Properties predicted by machine learning for possibly hypothetical materials (not simulated directly)

Calculations on the tetragonal potassium borohydride(101) surface (from the bulk band edges) with ML-DFT-r2SCAN yield a CBM depth below vacuum of 0.58 eV.
Calculations on the (110) surface of RbTcO4 (I-42d) (from the bulk band edges) with ML-DFT-r2SCAN yield a CBM depth below vacuum of 4.18 eV.